Values estimated by a neural network for materials that may not exist

formula	theory	remark	per-atom formation energy [eV/atom]
a-Sr0.75Si0.25O1.25	ML-r²SCAN	a learned potential made the glass	-3.10